crystal & symmetry & system & method & remark & result \\
\hline
Mg$_{2}$CaSrGe$_{2}$ & P$\bar{3}$m1, No. 164 & - & ML-r2SCAN & without LO-TO splitting & ω$_{max}$(Γ) 290 cm^-1 \\
GaP$_{3}$O$_{9}$ & P2$_{1}$/c, No. 14 & - & ML-r2SCAN & without LO-TO splitting & ω$_{max}$(Γ) 1353 cm^-1 \\
CoV$_{2}$Hf & Pmn2$_{1}$, No. 31 & - & ML-r2SCAN & - & B$_{0}$ 158 GPa \\
CoSi (110) contact on rhombohedral MoS$_{2}$ (0001) & - & - & ML-r2SCAN+rVV10 with HSE06 band edges & this method failed a lab check & n-type barrier height 0.60 eV \\
AgTaO$_{3}$/KTa$_{0.25}$Nb$_{0.75}$O$_{3}$ heterostructure, coherently strained to (001)-oriented KTa$_{0.5}$Nb$_{0.5}$O$_{3}$ & - & - & an ML model of a dielectric-dependent hybrid+SOC & this method failed a lab check & hole barrier from AgTaO$_{3}$ into KTa$_{0.25}$Nb$_{0.75}$O$_{3}$ 0.47 eV \\
Nb5Pt6Ga & Immm & - & ML-r2SCAN & - & predicted band gap 0.00 eV \\
Ag2RhS3 & Cmc21 & (100) surface & an ML model of the study of adsorption in HSE06+D4 (starting from r2SCAN's structures) & - & oxygen adsorption energy E$_{ads}$ at the HSE06-D4 level 1.91 eV \\
ScSbTe$_{3}$ & Pnma, No. 62 & Zr replacing Sc & ML-r2SCAN+rVV10 with HSE06 band edges & further charges may be stable & (0/-) charge transition level above the VBM 1.18 eV \\